GaP in P63mc, interstitial H, in the growth that favours it most
functional: ML-r2SCAN with HSE06 band edges
remark: further charges may be stable
defect formation energy at mid-gap: 2.29 eV

IrAs$_3$O$_9$ in P1, #1, interstitial As ($\mathrm{As_{i}}$), defect formation energy minimized over growth conditions
functional: ML-r2SCAN with HSE06 band edges
remark: further charges may be stable
defect formation energy at mid-gap: 3.65 eV

In$_6$Ga$_7$BiP$_{14}$ in R3, #146, vacancy on the Bi sublattice ($\mathrm{V_{Bi}}$), defect formation energy minimized over growth conditions
functional: ML-r2SCAN with HSE06 band edges
remark: further charges may be stable
defect formation energy at mid-gap: 1.04 eV

ordered Cd$_{0.5}$Zn$_{0.5}$SiP$_2$ in I-4, #82, H at an interstitial site ($\mathrm{H_{i}}$)
functional: an ML model of the study of a defect (r2SCAN, against HSE06's band edges)
remark: further charges may be stable
ΔE$_f$ of the defect at midgap under optimal growth conditions for its formation: 1.55 eV